Learned estimates of DFT results for materials that may not exist:

K2GeSe3 [P21/c] by ML-r2SCAN+rVV10 → bulk modulus 17.3 GPa
Sr₆SeS₅ [C2/m, #12], point defect N_Se, at the defect's most favorable μ limit by ML-r2SCAN+rVV10 with HSE06 band edges (remark: further charges may be stable) → formation energy with Fermi level in mid gap 1.38 eV
TlGaGeO₄ [P31c, #159] by ML-r²SCAN → estimated band gap 4.09 eV
CsNaMgAs₂O₇ [Cmc2₁, #36] by ML-r²SCAN → hole mass 8.9 m_e
Zn15TlSi16Bi16P16 [C2] by ML-r2SCANh → estimated band gap 0.00 eV
amorphous Ge31Se9Te60 by an ML model of a learned potential → density 5.18 g/cm³
amorphous Si38Ni37Mg25 oxide by ML-r2SCAN with HSE06's shift (remark: a learned potential made the glass; this method failed a lab check) → estimated Tauc gap 4.81 eV
Hf₂La₂O₇ [Pnma, #62] by ML-HSE06 (remark: without LO-TO splitting) → highest zone-center phonon 772 cm⁻¹
NbSn on amorphous HfO2 by ML-r²SCAN (remark: a learned potential made the glass) → unrelaxed work of separation 0.58 J/m²
SrCu₉Ga₄ [I4/mcm, #140] by ML-r²SCAN → bulk modulus 114 GPa
bilayer GaVS₄ by ML-r2SCAN+rVV10 (remark: this method failed a lab check) → work of separation 0.268 J/m²
Sr₄As₂S [I4̄2d, #122] by ML-r2SCAN and r2SCAN+rVV10 → electronic permittivity 6.89
hexagonal Re(101̄0) on top of hexagonal MoS₂(0001), fit 2 by ML-r2SCAN+rVV10 (remark: this method failed a lab check) → work of separation 1.59 J/m²
(0001) thallous oxide surface [R3̄m, #166] by ML-r2SCAN+rVV10 → ionization energy 4.82 eV
GaAl₃As₄ [Pmn2₁, #31], point defect Iᵢ by an ML model of the study of a defect (r2SCAN, against HSE06's band edges) (remark: further charges may be stable) → defect's formation energy in mid-gap, under the growth that favours it 4.66 eV
amorphous SiO₂/HfO₂ with a mixed-oxide dipole layer (50% Rb, 50% Sn, 3.6×10¹⁴ cations/cm²) by ML-r²SCAN (remark: a learned potential made the glass; this method failed a lab check; the HfO2 is largely crystalline) → threshold shift -1.112 V
Ti2N on Si(001), with segregated In by ML-r2SCAN with HSE06 band edges (remark: this method failed a lab check) → electron barrier 0.42 eV
melt-quenched amorphous Ta₀.₇₁Y₀.₂₉O₁.₂₇₁N₀.₆₂₆ by ML-HSE06 (remark: a learned potential made the glass) → estimated gap with tail states 3.47 eV
ScTl₂InO₆ [R3̄, #148], evaluated at temperature T = 300 K by ML-r²SCAN → isotopically pure lattice thermal conductivity 5.0 W/(m K)
Cl impurity in W at T = 800 K by ML-r²SCAN → free energy of segregation to grain boundaries -2.78 eV
amorphous In73Ga12Sn10Zn5 oxide by ML-r²SCAN (remark: a learned potential made the glass) → static dielectric constant 15.5
SrZrₓSn₁₋ₓO₃ (x = 0.5)/BaTiO₃ interface on a (001) LaAl₀.₂₅Sc₀.₇₅O₃ substrate by an ML model of a dielectric-dependent hybrid + SOC (remark: this method failed a lab check) → hole barrier from the first layer into the second -1.01 eV
melt-quenched amorphous (Ta₂O₅)₀.₉₂(In₂O₃)₀.₀₈ by ML-r²SCAN (remark: a learned potential made the glass) → static dielectric constant 18.8
Ca₄Ta₂Ti₄AgO₁₃ [I4/mmm, #139] by ML-r²SCAN → estimated band gap 0.00 eV